{"compound": "amorphous zinc indium tin oxide (In/(Zn+In+Sn) = 0.2, Sn/(Zn+In+Sn) = 0.14)", "method": "ML-r2SCAN", "remark": "a learned potential made the glass", "dielectric constant κ (static)": 14}
{"compound": "amorphous Sb95P5 oxide", "method": "ML-r2SCAN", "remark": "a learned potential made the glass", "dielectric constant κ (static)": 15}
{"compound": "amorphous Si0.54V0.33C0.13 (ρ = 2.213 g/cm³)", "method": "ML-r2SCAN", "remark": "a learned potential made the glass", "dielectric constant κ (static)": 18}
{"compound": "amorphous tin indium gallium oxide (In/(Sn+In+Ga) = 0.24, Ga/(Sn+In+Ga) = 0.11)", "method": "ML-r2SCAN", "remark": "a learned potential made the glass", "dielectric constant κ (static)": 15}
{"compound": "amorphous Ge0.52As0.36Se0.12", "method": "ML-r2SCAN", "remark": "a learned potential made the glass", "dielectric constant κ (static)": 22}
{"compound": "amorphous Te0.65Mg0.21Ge0.14", "method": "ML-r2SCAN", "remark": "a learned potential made the glass", "dielectric constant κ (static)": 21}
{"compound": "amorphous Bi0.71Pb0.29O1.35", "method": "ML-r2SCAN", "remark": "a learned potential made the glass", "dielectric constant κ (static)": 22}
{"compound": "amorphous Cu45Mg37Al18 oxide", "method": "ML-r2SCAN", "remark": "a learned potential made the glass", "dielectric constant κ (static)": 11}
{"compound": "amorphous La69Hf25Ti6 oxide", "method": "ML-r2SCAN", "remark": "a learned potential made the glass", "dielectric constant κ (static)": 24}
{"compound": "amorphous In0.81P0.19Ox", "method": "ML-r2SCAN", "remark": "a learned potential made the glass", "dielectric constant κ (static)": 14}
{"compound": "amorphous Sb0.64S0.36", "method": "ML-r2SCAN", "remark": "a learned potential made the glass", "dielectric constant κ (static)": 35}
{"compound": "amorphous Zn0.68In0.3Si0.02O1.17", "method": "ML-r2SCAN", "remark": "a learned potential made the glass", "dielectric constant κ (static)": 14}
{"compound": "amorphous Hf73Sc27 oxynitride with 13% N", "method": "ML-r2SCAN", "remark": "a learned potential made the glass", "dielectric constant κ (static)": 21}
{"compound": "amorphous Si58Zn42 oxide", "method": "ML-r2SCAN", "remark": "a learned potential made the glass", "dielectric constant κ (static)": 6.6}
{"compound": "amorphous Si74Cr26 oxide", "method": "ML-r2SCAN", "remark": "a learned potential made the glass", "dielectric constant κ (static)": 5.2}
{"compound": "amorphous silicon boron aluminum oxynitride (Si0.54B0.35Al0.11O1.118N0.435)", "method": "ML-r2SCAN", "remark": "a learned potential made the glass", "dielectric constant κ (static)": 4.9}
{"compound": "amorphous lanthanum zirconium oxynitride (La0.71Zr0.29O0.222N0.948)", "method": "ML-r2SCAN", "remark": "a learned potential made the glass", "dielectric constant κ (static)": 28}
{"compound": "amorphous Zn0.86Al0.11W0.03Ox", "method": "ML-r2SCAN", "remark": "a learned potential made the glass", "dielectric constant κ (static)": 12}
{"compound": "amorphous In0.74Te0.18Sn0.08O1.63", "method": "ML-r2SCAN", "remark": "a learned potential made the glass", "dielectric constant κ (static)": 17}
{"compound": "amorphous Se0.63Te0.32B0.05", "method": "ML-r2SCAN", "remark": "a learned potential made the glass", "dielectric constant κ (static)": 18}
{"compound": "amorphous Hf87Ti10Si3 oxide", "method": "ML-r2SCAN", "remark": "a learned potential made the glass", "dielectric constant κ (static)": 19}
{"compound": "amorphous Ga0.65Sn0.19In0.11Ge0.05O1.62", "method": "ML-r2SCAN", "remark": "a learned potential made the glass", "dielectric constant κ (static)": 13}
{"compound": "amorphous Ta0.45Zr0.26Hf0.24Si0.05O2.23", "method": "ML-r2SCAN", "remark": "a learned potential made the glass", "dielectric constant κ (static)": 19}
{"compound": "amorphous Al82Zn12N6 oxide", "method": "ML-r2SCAN", "remark": "a learned potential made the glass", "dielectric constant κ (static)": 9}
{"compound": "amorphous Sn0.77In0.17Al0.06Ox", "method": "ML-r2SCAN", "remark": "a learned potential made the glass", "dielectric constant κ (static)": 15}
{"compound": "amorphous ZrGeTeOx (Zr:Ge:Te = 88:7:5)", "method": "ML-r2SCAN", "remark": "a learned potential made the glass", "dielectric constant κ (static)": 22}
{"compound": "amorphous Ta52Fe41Nb7 oxide", "method": "ML-r2SCAN", "remark": "a learned potential made the glass", "dielectric constant κ (static)": 18}
{"compound": "amorphous Ge0.45Al0.38Zr0.1Hf0.07O1.81", "method": "ML-r2SCAN", "remark": "a learned potential made the glass", "dielectric constant κ (static)": 10}
{"compound": "amorphous Lu0.79Hf0.21Ox", "method": "ML-r2SCAN", "remark": "a learned potential made the glass", "dielectric constant κ (static)": 16}
{"compound": "amorphous Nb84N16 oxide", "method": "ML-r2SCAN", "remark": "a learned potential made the glass", "dielectric constant κ (static)": 24}
{"compound": "amorphous Ti81Zr19 oxide", "method": "ML-r2SCAN", "remark": "a learned potential made the glass", "dielectric constant κ (static)": 30}
{"compound": "amorphous silicon strontium oxynitride (Si0.77Sr0.23O1.118N0.435)", "method": "ML-r2SCAN", "remark": "a learned potential made the glass", "dielectric constant κ (static)": 8}